formula; symmetry; case; functional; remark; result
monoclinic Ag1 Nb2 P1 S10; C2/c; -; ML-r2SCAN+rVV10; -; mean electron effective mass 3 m_e
monoclinic Ge2 O22 Si2 Sr4 Ti5; Cm; at 300 kelvin; ML-r²SCAN; -; isotopically pure lattice thermal conductivity 2.8 W/(m K)
Y4TiGe2Ir4Rh; P4/mmm; -; ML-r²SCAN; -; shear modulus 64 GPa
triclinic Ba1 Ge16 Mg15 P1 Sb31; P1; -; ML-HSEsol; -; estimated band gap 0.8 eV
triclinic Br1 Cl1 H8 O6 Si7; P-1; -; ML-r2SCAN+rVV10; -; mean electron effective mass 3 m_e
triclinic B26 H1 N27; P1; -; ML-HSE; -; estimated band gap 4.2 eV
ZnIn2SeTe3; P1; -; ML-r2SCAN and r2SCAN+rVV10; -; static dielectric constant 11
orthorhombic Ca1 Ga3 Nb1; Cmmm; -; ML-r²SCAN; -; estimated band gap 0.0 eV
β-Al0.5Ga1.5O3/β-Al1.25In0.5Ga0.25O3 heterostructure, (010) orientation, at the in-plane lattice constant of β-Al0.5In0.25Ga1.25O3; -; -; an ML model of a dielectric-dependent hybrid+SOC; this method failed a lab check; electron barrier from the first layer into the second 0.0 eV
AuZn on amorphous ZrO2; -; -; ML-r²SCAN; a learned potential made the glass; unrelaxed work of separation 1.0 J/m²
a-Ho0.9Mg0.1O1.16N0.5/GaN; -; -; ML-r2SCAN with hybrid band edges; "a learned potential made the glass; this method failed a lab check; 4f levels left out"; electron barrier 1.0 eV
hexagonal Al1 N5 Si3; P6_3; nitrogen self-interstitial (N_{i}), in the growth limit that most favours this defect; ML-r2SCAN with HSE06 band edges; further charges may be stable; formation energy with Fermi level in mid gap 4.9 eV
hexagonal Bi1 Ca1 Ni2 Pt1 Ti3; P6_3/mmc; -; ML-r2SCAN, quasi-harmonic to first order; -; mean linear thermal expansion at 300 K by r2SCAN 11 10⁻⁶/K
NaAgSiF6; P212121; -; ML-r²SCAN; -; formation energy -2.9 eV/atom
amorphous Hf0.8Al0.2O1.16N0.5 on GaN; -; -; ML-r2SCAN with hybrid band edges; "a learned potential made the glass; this method failed a lab check"; electron barrier 1.2 eV
orthorhombic Al2 Ba3 In3; Cmcm; -; ML-r2SCAN, quasi-harmonic to first order; -; mean linear thermal expansion at 300 K by r2SCAN 18 10⁻⁶/K
R-3m CuRhO2(10-14) on Ibam SiS2(100); -; -; ML-r2SCAN+rVV10; this method failed a lab check; work of separation 0.7 J/m²
tetragonal Ag2 Ga1 Sc1 Se4; I-4; -; an ML model of an optimally tuned hybrid with spin-orbit coupling; -; estimated band gap 2.6 eV
orthorhombic Ge1 Mg4 O6; Cmm2; -; ML-r²SCAN; -; hole mass 2.9 m_e
monoclinic Ba1 Ca3 Po12 Sr8; Cm; -; ML-r2SCAN, quasi-harmonic to first order; -; mean linear thermal expansion at 300 K by r2SCAN 15 10⁻⁶/K
single-layer HfSe2 supported on Cr(100); -; -; ML-r2SCAN+rVV10 with HSE06 band edges; this method failed a lab check; electron barrier 0.3 eV
glassy SiSe7S2; -; -; ML-r2SCAN+D3; a learned potential made the glass; formation energy -0.1 eV/atom
tetragonal Cd1 In2 Po4; I-4; -; ML-r2SCAN+rVV10; -; estimated band gap 0.3 eV
hexagonal Ca1 Fe1 O2; P6_3/m; -; ML-r2SCAN+U and HSE06; -; electronic permittivity 3.8